amorphous Zr49La19Ti17Sc15 oxide
functional: ML-r²SCAN+rVV10
remark: a learned potential made the glass
Young's modulus: 122 GPa

TlAuO2(OH)2 in #8
functional: ML-r²SCAN+rVV10
shear modulus: 24.4 GPa

Y6V3Sn5Ir3Ru3 (010) in #62
functional: ML-r²SCAN
surface energy: 1.48 J/m²

hexagonal Tb (0001)/cubic SrZrO3 (110) interface, fit 2
functional: ML-r²SCAN+rVV10
remark: this method failed a lab check
work of separation: 1.93 J/m²

tetragonal Si3Ge (110) [diamond structure (100)] deposited on cubic CuBr (100)
functional: ML-r²SCAN+rVV10 with HSE06 band edges
valence offset (film less substrate): 0.43 eV

HfO2 in Pbcn, (201) surface, from the bulk band edges
functional: ML-HSE06
ionization energy: 8.23 eV

AlGaN2 (000-1)–Mg2Cu interface
functional: ML-r²SCAN with HSE06 band edges
remark: this method failed a lab check
electron barrier: 1.74 eV

Hf2Sc3BiN2 in #166
functional: ML-r²SCAN
estimated band gap: 0.00 eV

CaMg2P2 in #199
functional: ML-r²SCAN and r²SCAN+rVV10
static dielectric constant: 13.5

Zn3Ir on amorphous SiO2
functional: ML-r²SCAN
remark: a learned potential made the glass; this method failed a lab check
effective work function: 3.83 eV

Li2WO4 in Pnma, interstitial O
functional: ML-HSE06
remark: further charges may be stable
transition level above valence band (+1/0): 1.27 eV

In0.6875Al0.3125As0.5P0.5/MgTe0.75Se0.25 heterostructure, strained to GaSb (001)
functional: ML-HSE06 + spin-orbit coupling
remark: this method failed a lab check
electron barrier from the first layer into the second: 1.06 eV